# Surrogate-model predictions for real and hypothetical materials

With ML-r²SCAN+rVV10, we obtain for LaPdGa2 in P4/nmm an ε_2 at 0.75 eV excluding the intraband (Drude) term of 49.3.